# Properties predicted by machine learning for known or invented materials

Task: estimate the ML-r2SCAN meta-GGA result for CaO6SiTe (P312).
Answer: strongest infrared line's intensity 2826 km/mol

Q: What does ML-r²SCAN+rVV10 and r²SCAN give for the barium titanium oxide Ba4Ti3O10 (Cmce)?
A: The strongest infrared line's intensity is 3356 km/mol.

Task: estimate the ML-r²SCAN+U and HSE06 result for CuNd6O19Pd2W2 (Pmc2_1).
Answer: strongest infrared line's intensity 2942 km/mol

Q: What does ML-r²SCAN+rVV10 and r²SCAN give for TlRaVS4 (P21/m)?
A: The strongest infrared line's intensity is 464 km/mol.

Task: estimate the ML-r2SCAN meta-GGA result for Ba2CuWO6 (C2/m).
Answer: strongest infrared line's intensity 1868 km/mol

Q: What does ML-r²SCAN+U and HSE06 give for the barium iron tantalum oxide Ba2FeTaO6 (Fm-3m)?
A: The strongest infrared line's intensity is 7735 km/mol.

Task: estimate the ML-r2SCAN meta-GGA result for the barium lanthanum thallium oxide Ba2LaTlO6 (R-3).
Answer: strongest infrared line's intensity 2615 km/mol

Task: estimate the ML-r2SCAN meta-GGA result for MgZrTeO6 (P-31c).
Answer: strongest infrared line's intensity 2360 km/mol

Q: What does ML-r²SCAN+U and HSE06 give for the gadolinium bismuth oxide Gd3BiO6 (Cmc2_1)?
A: The strongest infrared line's intensity is 1477 km/mol.

Task: estimate the ML-r2SCAN meta-GGA result for Cd3HgK4O16V4 (P-1).
Answer: strongest infrared line's intensity 3749 km/mol

Task: estimate the ML-PBEsol+U result for the magnesium cobalt rhodium oxide MgCoRhO4 (Imma).
Answer: strongest infrared line's intensity 837 km/mol

Task: estimate the ML-r2SCAN meta-GGA result for the lithium samarium oxide LiSmO2 (P2_1/c).
Answer: strongest infrared line's intensity 564 km/mol

Q: What does ML-r2SCAN meta-GGA give for KNbO8P2 (C2/c)?
A: The strongest infrared line's intensity is 3541 km/mol.

Task: estimate the ML-r²SCAN+rVV10 and r²SCAN result for Se5Sr6Te (C2/m).
Answer: strongest infrared line's intensity 540 km/mol

Q: What does ML-r2SCAN meta-GGA give for As4In3K3N6ScV3 (Pmna)?
A: The strongest infrared line's intensity is 4058 km/mol.

Q: What does ML-r2SCAN meta-GGA give for Er2GeO4S (Cmce)?
A: The strongest infrared line's intensity is 867 km/mol.